{"compound": "Re on Si(001)", "method": "ML-r2SCAN", "interface energy [J/m²]": 1.08}
{"compound": "amorphous Zn55Ge25Ga20 oxide", "method": "ML-r²SCAN+rVV10", "remark": "a learned potential made the glass", "Young's modulus [GPa]": 87}
{"compound": "ZnTiO3", "space_group": "Pc", "system": "Pd on Ti's site, in the growth that favours it most", "method": "ML-r²SCAN with HSE06 band edges", "remark": "further charges may be stable", "formation energy with Fermi level in mid gap [eV]": 0.94}
{"compound": "HfF", "space_group": "R-3m", "system": "(0001) surface", "method": "ML-RPBE", "adsorption energy of H by RPBE [eV]": -0.06}
{"compound": "(113)-oriented SrGa2Te2Se2 surface", "space_group": "Cccm", "method": "ML-r2SCAN", "surface energy [J/m2]": 0.30}
{"compound": "ScVO3", "space_group": "Pnma", "method": "ML-r²SCAN+U and HSE06", "electronic permittivity": 5.00}
{"compound": "Ca2RhIr3Si4", "space_group": "P-4m2", "method": "ML-r2SCAN", "bulk modulus [GPa]": 157}
{"compound": "Ga(010)/Hf-terminated SrHfO3(101)", "method": "ML-r²SCAN+rVV10 with HSE06 band edges", "electron barrier [eV]": 2.44}
{"compound": "R-3m KYS2(10-11) on I-42d CuGaS2(110)", "method": "ML-r²SCAN+rVV10 with HSE06 band edges", "valence offset (film less substrate) [eV]": -0.63}
{"compound": "PbTiO4", "space_group": "Pc", "method": "ML-G0W0 with spin-orbit coupling", "estimated band gap [eV]": 2.39}
{"compound": "Ho4Ni11In20", "space_group": "C2/m", "method": "ML-r2SCAN", "shear modulus [GPa]": 47.7}
{"compound": "orthorhombic BeSiN2(010)/cubic RbH(100) interface", "method": "ML-r²SCAN+rVV10 with HSE06 band edges", "valence offset (film less substrate) [eV]": 0.02}